Sn (space group Fd-3m), isolated Si solute atom | ML-r2SCAN | impurity solution energy relative to its pure element 0.75 eV